A fitted model's guesses for possibly hypothetical materials

At the ML-r²SCAN level, a BaPd$_9$Ge$_2$(110) slab (I4$_1$/amd, tetragonal) shows a specific surface energy of 1.27 J/m².

According to ML-r²SCAN, a PtRh$_2$Sn$_2$(101) slab (I4/mmm, tetragonal) has a specific surface energy of 1.22 J/m².

According to ML-r2SCAN+rVV10, a KCu$_2$Rh$_3$(21$\bar{3}$1) slab (P6/mmm, hexagonal) has a specific surface energy of 1.54 J/m².

According to ML-r²SCAN, the (110) surface of TcN (Pm-3m) has a specific surface energy of 1.89 J/m².

According to ML-r2SCAN+rVV10, the (10-1) surface of CsKBe4ZnBi2Te9 (Cc) has a specific surface energy of 0.35 J/m².

At the ML-r²SCAN level, a Cs$_2$SiF$_6$(311) slab (Fm$\bar{3}$m, cubic) shows a specific surface energy of 0.15 J/m².

At the ML-r2SCAN+rVV10 level, a BiSb$_3$S$_6$(0001) slab (R3m, rhombohedral) shows a specific surface energy of 0.16 J/m².

According to ML-r²SCAN, a NaLi$_{15}$Nb$_{16}$O$_{48}$(011) slab (P$\bar{1}$, triclinic) has a specific surface energy of 0.72 J/m².

At the ML-r²SCAN level, an YSc$_7$InS$_6$(023) slab (Cmcm, orthorhombic) shows a specific surface energy of 0.92 J/m².

At the ML-r²SCAN level, a Sc$_3$TiCo$_8$(11$\bar{2}$0) slab (R3m, rhombohedral) shows a specific surface energy of 2.26 J/m².

At the ML-r²SCAN level, the (0001) surface of Co2AuSi4 (R-3m) shows a specific surface energy of 1.32 J/m².

At the ML-r²SCAN level, an InAg$_2$Sn(111) slab (P4/mmm, tetragonal) shows a specific surface energy of 0.44 J/m².

According to ML-r2SCAN+rVV10, a cubic AgTaO$_3$(211) slab has a specific surface energy of 1.29 J/m².

At the ML-r²SCAN level, a Tl$_6$TeO$_6$(001) slab (C2, monoclinic) shows a specific surface energy of 0.19 J/m².

According to ML-r²SCAN, the (100) surface of Ti7CoWN4 (C2) has a specific surface energy of 2.32 J/m².

At the ML-GGA-PBEsol level, the (10-14) surface of Cu8W3MoTc4O24 (R-3) shows a specific surface energy of 1.23 J/m².